Estimates, from a fitted model

# ML-estimated Debye temperature [K]; ML-estimated thermal conductivity [W/(m K)]; ML-estimated mean atomic volume [Å^3]; ML-estimated bulk modulus [GPa]; ML-estimated modulus of rigidity [GPa]
InLu3O6: 383, 7.7, 13.69, 160, 71
CGdSi2V2: 464, 14, 14.64, 140, 95
Cr6Ge6Hf: 471, 3.0, 14.16, 140, 92
Nb0.8Mo0.2: 290, 50, 17.41, 190, 44.6
BiGeO3: 298, 2.4, 15.01, 70, 35.0
B0.1Au0.9: 150, 53, 16.05, 160, 25.4
RbSe2Y3: 235, 8, 28.7, 49, 25.0
Re3Ge6.9Ga0.1: 426, 13, 15.47, 180, 111
IrNSb: 376, 20, 14.99, 210, 111
Cl13Cs2La3Mg: 195, 0.74, 29.9, 25, 10.8
LiY (P4/mmm, tetragonal): 261, 31, 27.0, 30, 13.9
AsCeCo: 278, 2.6, 19.24, 90, 45.9
PtTiYb: 202, 7.2, 19.62, 110, 35.8
P5Tm (P2_1/m, monoclinic): 373, 4.4, 19.73, 66, 40.8
Zr4Mg2O (Fd-3m): 331, 11, 19.18, 110, 53
NaMo0.9W0.1O2: 503, 7.8, 10.73, 140, 77
Ni5Zn8: 375, 90, 12.70, 120, 54
NbO6Tl3Zn2: 221, 0.9, 16.49, 60, 24.1
Nd6O27Ti6W2: 441, 1.8, 12.52, 150, 64
CoSi3Y: 488, 21, 15.75, 120, 71
La3Si: 189, 7.5, 30.6, 42, 23.6
Os0.9Eu0.1: 332, 24, 15.47, 290, 156
Si5Y: 499, 11, 19.53, 90, 53
Mn1.45Fe0.7Ir5B2: 299, 9, 12.29, 270, 110